Estimates for ideal, clean interfaces

film of rhombohedral AlF₃(11-20) on cubic Rb₂Te(110) by estimated r2SCAN+rVV10 → work of separation 0.52 J/m²
film of hexagonal TaSi₂(10-10) on orthorhombic Sb₂Se₃(100) by estimated r2SCAN+rVV10 (remark: this method failed a lab check: work of separation) → work of separation 1.62 J/m²